Machine-learning estimates for real and hypothetical materials.

With ML-r2SCAN+rVV10, we obtain for a-Te-As-Se-Ge (12 at.% As, 10 at.% Se and 5 at.% Ge, balance Te) (remark: a learned potential made the glass) a density of 5.44 g/cm³.
Calculations on the BiAlO₃/K₀.₅Na₀.₅Nb₀.₅Sb₀.₅O₃ heterojunction on KNbO₃(001) with an ML model of a dielectric-dependent hybrid+SOC (remark: this method failed a lab check) yield a hole barrier from the first layer into the second of 0.83 eV.
Calculations on HgCo₂O₆(112̄2) (P3̄1m) with ML-r2SCAN+rVV10 yield a work function of 6.53 eV.
With ML-r2SCAN, we obtain for a neutral Pt vacancy in Ca3Pt (Pnma) (Pt-rich) a formation energy of 2.72 eV.
With ML-r2SCAN+rVV10 with HSE06 band edges, we obtain for the Hf(0001)/SrMoO₄(001) (scheelite structure) interface an electron barrier of 0.65 eV.
With an ML model of a learned potential, we obtain for a-Sn-Al-Mg-O (cation ratio Sn:Al:Mg = 77:13:10) a density of 4.44 g/cm³.
Calculations on I-42d CaGeN2(110) on Pn-3m Cu2O(111) with ML-r2SCAN+rVV10 with HSE06 band edges yield a valence offset (film less substrate) of -0.55 eV.
With ML-r2SCAN+rVV10, we obtain for the trigonal CaO₂H₂(0001)/tetragonal Ba₂PbO₄(001) interface (remark: this method failed a lab check) a work of separation of 0.74 J/m².